A fitted model's guesses for real and hypothetical materials (not calculations).

According to ML-DFT (r2SCAN), the IrNi$_3$(111) surface [Pm$\bar{3}$m, No. 221] has a surface energy of 2.11 J m⁻².
At the ML-DFT (r2SCAN) level, the BaMg$_3$Ga(110) surface [I4mm, No. 107] shows a surface energy of 0.70 J m⁻².
According to ML-r2SCAN+rVV10, the CsGa(SeO$_4$)$_2$(4$\bar{3}$$\bar{1}$1) surface [R$\bar{3}$, No. 148] has a surface energy of 0.45 J m⁻².
At the ML-DFT (r2SCAN) level, the BaCu(CO$_3$)$_2$(001) surface [C2, No. 5] shows a surface energy of 0.43 J m⁻².
At the ML-r2SCAN+rVV10 level, the ordered K$_{0.75}$Rb$_{0.25}$ScTe$_2$(10$\bar{1}$0) surface [P6$_3$/mmc, No. 194] shows a surface energy of 0.48 J m⁻².
At the ML-DFT (r2SCAN) level, the Ba$_2$Pt$_2$Au(112) surface [P$\bar{4}$m2, No. 115] shows a surface energy of 0.59 J m⁻².
According to ML-DFT (r2SCAN), the (010) surface of Al5TaN6 [C2/m] has a surface energy of 1.77 J m⁻².
At the ML-DFT (r2SCAN) level, the ScPdZnAl(100) surface [F$\bar{4}$3m, No. 216] shows a surface energy of 1.58 J m⁻².
At the ML-DFT (r2SCAN) level, the Pd$_6$Cu$_5$In(201) surface [Cmmm, No. 65] shows a surface energy of 1.57 J m⁻².
At the ML-r2SCAN+rVV10 level, the Ni$_4$GeP$_8$(110) surface [I4$_1$/a, No. 88] shows a surface energy of 1.16 J m⁻².
According to ML-DFT (r2SCAN), the Ba$_2$CaZn$_3$F$_{12}$(0001) surface [R$\bar{3}$m, No. 166] has a surface energy of 0.47 J m⁻².
According to ML-DFT (r2SCAN), the (320) surface of InB3O6 [Pca21] has a surface energy of 0.95 J m⁻².